Estimates for ideal, clean interfaces

| compound | functional | remark | result |
|---|---|---|---|
| Al3Sc(111) on GeO2(110) (rutile structure) | ML-estimated r²SCAN+rVV10 | this method failed a lab check: a work of adhesion's change between two substrates | interfacial cleavage energy 1.8 J/m2 |
| film of AlGaAs2(112) [zincblende (110)] on NaInSe2(10-14) | ML-estimated r²SCAN+rVV10 | - | work of separation (WoS) 0.61 J/m2 |
| R-3c LaAlO3(01-12) on P4/nmm BiOF(001) | ML-estimated r²SCAN+rVV10 | - | work of separation (WoS) 0.81 J/m2 |
| film of Al(110) on Ca(100) | ML-estimated r²SCAN+rVV10 | - | work of separation (WoS) 1.84 J/m2 |
| film of Ni2Ge(001) on Ba4As2O(001) | ML-estimated r²SCAN+rVV10 | this method failed a lab check: work of separation | work of separation (WoS) 1.74 J/m2 |
| Im-3m Ta(110) on R-3c AlF3(11-20) | ML-estimated r²SCAN+rVV10 | this method failed a lab check: work of separation | work of separation (WoS) 0.79 J/m2 |
| P-6m2 MoC(10-11) on Pmn21 Cu3AsS4(010) | ML-estimated r²SCAN+rVV10 | this method failed a lab check: work of separation | work of separation (WoS) 2.93 J/m2 |
| film of Mo2B(101) on rhombohedral MoS2(0001) | ML-estimated r²SCAN+rVV10 | this method failed a lab check: work of separation | work of separation (WoS) 1.55 J/m2 |
| film of PdCu3(111) on cubic La(100) | ML-estimated r²SCAN+rVV10 | - | work of separation (WoS) 2.83 J/m2 |
| film of MoC(10-11) on MoN(11-20) | ML-estimated r²SCAN+rVV10 | - | work of separation (WoS) 4.14 J/m2 |
| film of ScS(100) on Er2O2Se(01-11) | ML-estimated r²SCAN+rVV10 | this method failed a lab check: work of separation | work of separation (WoS) 1.32 J/m2 |
| film of RbCaF3(100) on BeO(10-10) | ML-estimated r²SCAN+rVV10 | - | work of separation (WoS) 1.29 J/m2 |
| film of HfSiS(001) on HoTl(100) | ML-estimated r²SCAN+rVV10 | - | work of separation (WoS) 1.72 J/m2 |
| film of Mg2Sn(110) on KI(110) | ML-estimated r²SCAN+rVV10 | - | work of separation (WoS) 0.47 J/m2 |
| Pd(001) on ZrC(110) (rock salt structure) | ML-estimated r²SCAN+rVV10 | this method has passed no lab check, and failed one on pairs that react | interfacial cleavage energy 4.26 J/m2 |
| film of Ta(111) on Co2MnGe(110) | ML-estimated r²SCAN+rVV10 | - | work of separation (WoS) 4.41 J/m2 |
| film of tetragonal MoO2(100) on Ru2Si(001) | ML-estimated r²SCAN+rVV10 | - | work of separation (WoS) 1.68 J/m2 |
| film of TiRe(100) on NbTe4(100) | ML-estimated r²SCAN+rVV10 | - | work of separation (WoS) 2.66 J/m2 |
| film of RbTmS2(0001) on MgO2H2(0001) | ML-estimated r²SCAN+rVV10 | - | work of separation (WoS) 0.2 J/m2 |
| R-3m Bi4Se3(0001) on P63/mmc AlTi4N3(0001) | ML-estimated r²SCAN+rVV10 | - | work of separation (WoS) 3.35 J/m2 |
| film of Bi2GeO5(110) on Bi2TeO5(100) | ML-estimated r²SCAN+rVV10 | - | work of separation (WoS) 0.39 J/m2 |
| film of Rb2Se3(010) on Cu2ZnSnS4(001) | ML-estimated r²SCAN+rVV10 | - | work of separation (WoS) 0.82 J/m2 |
| film of Cu3Au(110) on TiSi2(021) [Cmcm] | ML-estimated r²SCAN+rVV10 | - | work of separation (WoS) 3.05 J/m2 |
| Fm-3m DyH2(111) on P63mc GaN(10-10) | ML-estimated r²SCAN+rVV10 | this method failed a lab check: work of separation | work of separation (WoS) 2 J/m2 |